Machine-learning estimates for materials that may not exist (not first-principles results)

With ML-r2SCAN meta-GGA, we obtain for the (102) surface of CuV2Mn2Te8 in Pnma an electron work function of 5.08 eV.

Calculations on the (10-11) surface of SrZn5 in P6/mmm with ML-r2SCAN+rVV10 yield an electron work function of 3.90 eV.

Calculations on the (10-1) surface of CoScLa10Ge2 in Cm with ML-r2SCAN meta-GGA yield an electron work function of 2.72 eV.

Calculations on the (20-1) surface of LaAu2In3 in C2/m with ML-r2SCAN meta-GGA yield an electron work function of 3.81 eV.

With ML-r2SCAN meta-GGA, we obtain for the (112) surface of Pt2YSi2 in P4/nmm an electron work function of 4.26 eV.

With ML-r2SCAN meta-GGA, we obtain for the (100) surface of Ga2Rh4CrY in P4/mmm an electron work function of 4.09 eV.

Calculations on the (-111) surface of IrNb8Ta7C16 in P-1 with ML-r2SCAN meta-GGA yield an electron work function of 3.76 eV.

With ML-r2SCAN+rVV10, we obtain for the (11-20) surface of W2In2N3 in R3m an electron work function of 4.29 eV.

Calculations on the (11-2) surface of Ti5N2 in C2/c with ML-r2SCAN+rVV10 yield an electron work function of 3.89 eV.

Calculations on the (100) surface of Am4LaN5 in I4/m with ML-r2SCAN meta-GGA yield an electron work function of 2.57 eV.

With ML-r2SCAN meta-GGA, we obtain for the (110) surface of NiYCo8 in P4mm an electron work function of 4.02 eV.

Calculations on the (0001) surface of Ga2AlRh2 in P-3m1 with ML-r2SCAN meta-GGA yield an electron work function of 4.69 eV.

Calculations on the (102) surface of PdCoTi2 in P4/mmm with ML-r2SCAN meta-GGA yield an electron work function of 4.13 eV.

Calculations on the (110) surface of W2TiTa in Fm-3m with ML-DFT (PBEsol) yield an electron work function of 4.79 eV.

Calculations on the (10-12) surface of YSe2 in P63/mmc with ML-r2SCAN+rVV10 yield an electron work function of 5.40 eV.

With ML-DFT (PBEsol), we obtain for the (112) surface of Ni2YbGe2 in I4/mmm an electron work function of 4.34 eV.